Approximate values from a learned model for real and hypothetical materials (not simulated directly)

When Co5Ni4Pd [P4/mmm] is calculated with ML-r2SCAN, the reflectivity at the bottom of the spectral dip is 60.8 %.
We ran ML-r2SCAN on trigonal NiSc₂Ge (nickel scandium germanide) [P3̄m1, no. 164] and found that its reflectivity at the bottom of the spectral dip is 42.6 %.
We ran ML-r2SCAN+rVV10 on cubic PaS (protactinium sulfide) [Fm3̄m, no. 225] and found that its reflectivity at the bottom of the spectral dip is 36.8 %.
When tetragonal intermetallic Ba₃PtZn [P4mm, no. 99] is calculated with ML-r2SCAN, the reflectivity at the bottom of the spectral dip is 28.2 %.